formula	symmetry	theory	predicted onset above band gap [eV]
SnMnS2	P21/c	ML-r2SCAN shifted to the HSE06 gap	0.202
tetragonal Br$_{4}$ClSb	I4/m	ML-r2SCAN shifted to the HSE06 gap + SOC	0.196
tetragonal I$_{4}$O$_{12}$Th	P4$_{2}$/n	ML-r2SCAN+rVV10 shifted to the HSE06 gap	0.115
tetragonal InO$_{10}$Pb$_{2}$RbW$_{2}$	P4/mmm	ML-r2SCAN shifted to the HSE06 gap	0.621